Formula	Symmetry	Functional	ΔH_f [eV/atom]
tetragonal ScHf₃N₄	I4̄2m, #121	ML-DFT (r2SCAN)	-1.98
tetragonal Ti₂Nb₃GePt₃	I4mm, #107	ML-DFT (r2SCAN)	-0.69
tetragonal Ti₉NbAl₂	P4/mmm, #123	ML-DFT (r2SCAN)	-0.15
Zr2AsSe	P63/mmc	ML-DFT (r2SCAN)	-1.41
tetragonal Ag₂Au	I4/mmm, #139	ML-DFT (r2SCAN)	-0.04
tetragonal La₂Fe₂Au₁₅	I4̄2d, #122	ML-DFT (r2SCAN)	-0.30
tetragonal CaAg₂CrSe₅	I4/mcm, #140	ML-DFT (PBEsol)	-0.48
tetragonal VMn₆Ge	P4/mmm, #123	ML-DFT (r2SCAN)	-0.12
Rb3Bi2AcSe6	C2/m	ML-r2SCAN+rVV10	-1.31
monoclinic Y₈Zr₁₈FeTe₆Rh₄Au₃	P2/c, #13	ML-r2SCAN+rVV10	-0.76
Ca2Cr6In8Cu3	Pm	ML-DFT (r2SCAN)	-0.10
hexagonal YZnSi	P6̄m2, #187	ML-DFT (r2SCAN)	-0.71